Properties predicted by machine learning for real and hypothetical materials (not calculations):

ML-r2SCAN+rVV10 gives Ir₄Li₅F in No. 5 a bulk elastic modulus of 130 GPa.